# Learned estimates of DFT results for materials that may not exist

Formula & Functional & Remark & E_c − E_F at the interface [eV] \\
\hline
Nb₃Te/ZnSe(001) & ML-r2SCAN with HSE06 band edges & this method failed a lab check & 1.1 \\